The ML-estimated unit-cell parameter c shown by Mn2.7Zn1.3 (P4/mmm) is 4.366 Å.

The ML-estimated unit-cell parameter c shown by K2NiH2C4N4O (P61) is 6.04 Å.